Surrogate-model predictions for possibly hypothetical materials

Crystal	Space group	System	Functional	Remark	Result
glassy Ti-doped Al$_{2}$O$_{3}$ (4 cation % Ti)	-	-	ML-r²SCAN+rVV10	a learned potential made the glass	formation energy -3.2 eV/atom
HfSc4Mn15Ga6	Ibca	-	ML-DFT (r2SCAN)	-	plasma frequency 1.6 eV
a-Be$_{0.9}$Lu$_{0.1}$O$_{1.05}$/single-layer WS$_{2}$ heterojunction	-	-	ML-r²SCAN with hybrid band edges	a learned potential made the glass; this method failed a lab check	electron barrier 3.4 eV
Cs$_{8}$NbO$_{12}$V	R$\bar{3}$c, No. 167	-	ML-DFT (r2SCAN)	-	mean electron mass 12 m_e
a-Pr$_{0.8}$Al$_{0.2}$O$_{1.5}$/Si heterojunction	-	-	ML-r²SCAN with hybrid band edges	a learned potential made the glass; this method failed a lab check; 4f levels left out	electron barrier 1.9 eV
amorphous Si59Zr41 oxide	-	-	ML-DFT (r2SCAN)	a learned potential made the glass	static dielectric constant 9
In$_{0.4375}$Al$_{0.5}$Ga$_{0.0625}$As/GaSb$_{0.125}$As$_{0.875}$ heterojunction, strained to AlAs$_{0.9375}$Sb$_{0.0625}$ (001)	-	-	ML-HSE06+SOC	this method failed a lab check	electron barrier from the first layer into the second -0.2 eV
cubic PrPt$_{2}$ (100)/cubic BaO (100)	-	-	ML-r²SCAN+rVV10 with HSE06 band edges	this method failed a lab check; 4f levels left out	electron barrier 0.2 eV
Cu$_{2}$InSe$_{4}$Zn	I$\bar{4}$2m, No. 121	-	ML-DFT (r2SCAN)	-	predicted band gap 0.0 eV
Cs3OsH7	Fmm2	-	ML-DFT (r2SCAN)	-	mean electron mass 0.9 m_e
MgO$_{5}$Ti$_{2}$	Cmcm, No. 63	Mg and Ti on each other's sites, charge: 0	ML-DFT (r2SCAN)	-	energy to exchange two nearby atoms 0.5 eV
MnAg2Rh5	I4/mmm	-	ML-DFT (r2SCAN)	-	predicted band gap 0.0 eV
YTm3O6	R3	-	ML-DFT (r2SCAN)	-	electronic permittivity by r2SCAN 3.9
Ag$_{2}$Al$_{2}$BaRh$_{4}$ (001) surface	P4/nmm, No. 129	-	ML-DFT (r2SCAN)	-	work function 2.0 eV
monolayer GaTe on Ti(10-11)	-	-	ML-r²SCAN+rVV10	-	unrelaxed work of separation 3.2 J/m²
glassy Zr$_{27.3}$Te$_{8.2}$O$_{51.6}$N$_{12.9}$	-	-	ML-r²SCAN with HSE06's shift	a learned potential made the glass; this method failed a lab check	predicted Tauc gap 3.3 eV
F$_{12}$Fr$_{2}$Ga$_{3}$Na	R$\bar{3}$m, No. 166	-	ML-hybrid DFT (HSE06)	-	electronic permittivity 2.1
GaO$_{12}$SbTi$_{4}$ (310) surface	P2$_{1}$2$_{1}$2, No. 18	from the bulk band edges	ML-hybrid DFT (HSE06)	-	ionization energy 8.7 eV
Ca$_{4}$GeP$_{4}$	P4$_{2}$/nmc, No. 137	Te$_{\mathrm{P}}$	ML-r²SCAN with HSE06 band edges	further charges may be stable	transition level above valence band (0/-1) 0.9 eV
V (110) bonded to Si$_{2}$N$_{2}$O (110) (sinoite structure)	-	-	ML-r²SCAN+rVV10	this method failed a lab check	work of separation 2.9 J/m²
In$_{12}$MoS$_{36}$Sb$_{11}$	P1, No. 1	-	ML-r²SCAN+rVV10	-	predicted band gap 0.7 eV
Ba$_{3}$Fe$_{5}$In$_{3}$Pd$_{7}$Rh$_{4}$	Pmmn, No. 59	-	ML-DFT (r2SCAN)	-	energy of formation -0.3 eV/atom
Er3Si5 on BP(110)	-	-	ML-DFT (r2SCAN)	-	interface energy 0.8 J/m²
MgRh2PdB	P4/mmm	-	ML-DFT (r2SCAN)	-	predicted band gap 0.0 eV